Estimated by a model fitted to DFT

monoclinic Ga2O3, Ti_Ga–Li_i complex by surrogate DFT-HSE06 => Eb (Fermi level in the middle of the gap, positive means attraction) -0.38 eV
wurtzite GaN in P63mc, Re on Ga's site next to interstitial Ga by estimated DFT-HSE06 => Eb ((Re_Ga-Ga_i)^0 formed from Re_Ga^-1 + Ga_i^+1, positive means attraction) 2.42 eV
α-quartz GeO2 in P3121, N on O's site next to interstitial Cl by estimated DFT-HSE06 => Eb ((N_O-Cl_i)^+1 formed from N_O^0 + Cl_i^+1, positive means attraction) 1.18 eV
InP, Co_i–In_i complex by ML-predicted DFT-HSE06 => Eb (neutral pair from neutral constituents, positive means attraction) 0.13 eV
α-quartz SiO2 in P3221, C_i–F_i complex by estimated DFT-HSE06 => Eb (Fermi level in the middle of the gap, positive means attraction) 2.01 eV
Si, Al_Si–Au_Si complex by estimated DFT-HSE06 => Eb ((Al_Si-Au_Si)^+1 formed from Al_Si^-1 + Au_Si^+1 + h⁺, positive means attraction) 1.27 eV
4H-SiC in P63mc, interstitial C next to interstitial Mn by ML-predicted DFT-HSE06 => Eb ((C_i-Mn_i)^0 formed from C_i^0 + Mn_i^0, positive means attraction) 2.73 eV
anatase (TiO2), Mg_Ti–Zr_Ti complex by ML-DFT-HSE06 => Eb ((Mg_Ti-Zr_Ti)^0 formed from Mg_Ti^0 + Zr_Ti^0, positive means attraction) 0.06 eV
bixbyite In2O3 in Ia-3, S on O's site next to Ti on In's site by surrogate DFT-HSE06 => Eb ((S_O-Ti_In)^+5 formed from S_O^+4 + Ti_In^+1, positive means attraction) -0.59 eV
monoclinic HfO2 in P21/c, H_i–Na_i complex by ML-DFT-HSE06 => Eb (Fermi level in the middle of the gap, positive means attraction) -0.09 eV
h-BN in P63/mmc, Cl on N's site next to Fe on B's site by estimated DFT-HSE06 => Eb ((Cl_N-Fe_B)^-1 formed from Cl_N^0 + Fe_B^-1, positive means attraction) 1.8 eV
baddeleyite (ZrO2), Fe_Zr–Te_O complex by ML-DFT-HSE06 => Eb ((Fe_Zr-Te_O)^+5 formed from Fe_Zr^+1 + Te_O^+4, positive means attraction) 1.61 eV
ordered Hf0.5Zr0.5O2 in Pc, La_Hf–Na_i complex, compositionally ordered alloy by ML-predicted DFT-HSE06 => Eb ((La_Hf-Na_i)^0 formed from La_Hf^-1 + Na_i^+1, positive means attraction) 0.26 eV
tetragonal SrTiO3, B_Ti–C_i complex by ML-DFT-HSE06 => Eb (Fermi level at the host's own trapped hole's level, positive means attraction) 1.45 eV
beta-Si3N4 in P63/m, O on N's site next to interstitial Na by ML-estimated DFT-HSE06 => Eb (Fermi level at the conduction band minimum, positive means attraction) 1.06 eV
ZnO, As_O–Co_i complex by ML-predicted DFT-HSE06 => Eb (Fermi level at the valence band maximum, positive means attraction) -0.28 eV
theta-Al2O3 in C2/m, W on Al's site next to Y on Al's site by ML-estimated DFT-HSE06 => Eb (Fermi level at the valence band maximum, positive means attraction) -0.17 eV
AlN, Ge_Al–Fe_i complex by surrogate DFT-HSE06 => Eb ((Ge_Al-Fe_i)^+1 formed from Ge_Al^+1 + Fe_i^0, positive means attraction) 0.16 eV
CuAu-I ordered InGaAs2 in P-4m2, Mg on In's site next to Se on As's site, an ordered alloy by ML-DFT-HSE06 => Eb (Fermi level in the middle of the gap, positive means attraction) 0.49 eV
GaAs, N_As–F_i complex by ML-predicted DFT-HSE06 => Eb (neutral pair from neutral constituents, positive means attraction) 0.49 eV
fluorite CaF2, O_F–Ni_i complex by ML-DFT-HSE06 => Eb ((O_F-Ni_i)^+1 formed from O_F^0 + Ni_i^+1, positive means attraction) 1.55 eV
GaP, Fe_Ga–Mg_Ga complex by ML-estimated DFT-HSE06 => Eb (Fermi level in the middle of the gap, positive means attraction) -0.19 eV
2H-WSe2 in P63/mmc, Si on Se's site next to interstitial Ni by ML-predicted DFT-HSE06 => Eb ((Si_Se-Ni_i)^-1 formed from Si_Se^-1 + Ni_i^0, positive means attraction) 0.93 eV
cubic Y2O3 in Ia-3, Ba on Y's site next to Ta on Y's site by estimated DFT-HSE06 => Eb ((Ba_Y-Ta_Y)^+1 formed from Ba_Y^-1 + Ta_Y^+2, positive means attraction) 0.77 eV
InGaZnO4 in P2/m, Be_Zn–V_Zn complex, compositionally ordered alloy by ML-estimated DFT-HSE06 => Eb (neutral pair from neutral constituents, positive means attraction) 0.36 eV